Estimated by a model fitted to DFT

ML-estimated r2SCAN+rVV10 run on ScPO4(110) with a SrMg2N2(10-11) overlayer finished: work of separation = 0.64 J/m^2
ML-estimated r2SCAN+rVV10 run on interface between Pt3Sn(111) and TaSi2(10−11) (remark: this method has passed no lab check, and failed one on pairs that react) finished: work of separation = 3.47 J/m^2